Neural-network predictions:

With ML-r²SCAN, we obtain for orthorhombic Au5Sn (Immm, orthorhombic) a minimum Drude plasma frequency over polarization directions of 6.6 eV.